Estimates for ideal, clean interfaces

crystal; theory; remark; work of separation W_sep [J m-2]
RbHoS2(10-14) on In6S7(001); estimated r2SCAN+rVV10; -; 0.65
Ti2O3(0001) on MgB2(10-11); estimated r2SCAN+rVV10; -; 2.23
SiTe2(01-11) on LaPt2(100); estimated r2SCAN+rVV10; -; 2.35
Nb2B3(010) on HfH2(101); estimated r2SCAN+rVV10; -; 3.08
Pnma Nb2C(100) on P21/m MoTe2(001); estimated r2SCAN+rVV10; -; 1.77
NdMg2(110) on IrSi(010); estimated r2SCAN+rVV10; -; 3.27
Ta2AlC(0001) on WC(11-20); estimated r2SCAN+rVV10; -; 5.22
diamond-type C(001) with a TiAl(101) overlayer; estimated r2SCAN+rVV10; this method failed its lab check; 3.94
MnGa(001) on Ca3WO6(010); estimated r2SCAN+rVV10; this method failed a lab check: work of separation; 1.84
PtCoO2(0001) on AgScSe2(10-10); estimated r2SCAN+rVV10; this method failed a lab check: work of separation; 3.11
Imm2 Cu2GeTe3(010) on I-42m Cu2CdGeTe4(001); estimated r2SCAN+rVV10; this method failed a lab check: work of separation; 0.36
TiRe(110) on TiSi2(021) [Cmcm]; estimated r2SCAN+rVV10; -; 4.37
I4/mcm W5Si3(110) on R-3m RbLaS2(10-11); estimated r2SCAN+rVV10; this method failed a lab check: work of separation; 0.89
P4/mmm NbRu(101) on P-3m1 Ag2BaS2(0001); estimated r2SCAN+rVV10; this method failed a lab check: work of separation; 1.76
TiW(111) [bcc (111)] on LaMg(100); estimated r2SCAN+rVV10; -; 2.95
Fm-3m SrS(100) on I4/mcm TlInTe2(110); estimated r2SCAN+rVV10; -; 0.43
Fm-3m SnF3(100) on F-43m CdS(100); estimated r2SCAN+rVV10; -; 0.48
V2GaC(0001) on CuAu3(111); estimated r2SCAN+rVV10; -; 4.46
I4/mmm MoSi2(101) on P63/mmc CrSb(10-10); estimated r2SCAN+rVV10; -; 2.01
β-silicon nitride-type Si3N4(10−10) with a Pb(111) overlayer; estimated r2SCAN+rVV10; this method failed its lab check; 0.7
OsO2(101) with a Cu3Au(111) overlayer; estimated r2SCAN+rVV10; this method has passed no lab check, and failed one on pairs that react; 1.93
Ta2Se3(10-1) on MgGeN2(100); estimated r2SCAN+rVV10; this method failed a lab check: work of separation; 0.94
NiS(02-21) on Co2FeGa(100); estimated r2SCAN+rVV10; -; 2.77
Nb4O5(100) on KO(110); estimated r2SCAN+rVV10; this method failed a lab check: work of separation; 3.57